ML-r2SCAN gives a neutral Al vacancy in AlGe2 (I4/mcm) (Al-rich) a ΔEf of 0.7 eV. ML-r²SCAN+rVV10 gives monoclinic Al₃AsS₃ (Cm) (remark: without LO-TO splitting) a top zone-centre optical mode of 509 cm^-1. ML-r2SCAN predicts that the (010) surface of K8Ca4Zr3GeSe16 (P-1) has an ionization energy of 4.1 eV. ML-HSE06 with spin–orbit coupling predicts that Si0.15625Ge0.75Sn0.09375/Si0.59375Ge0.40625 on Si0.59375Ge0.40625(001) (remark: this method failed a lab check) has a conduction band discontinuity ΔEc (positive if higher in Si₀.₅₉₃₇₅Ge₀.₄₀₆₂₅) of -0.2 eV.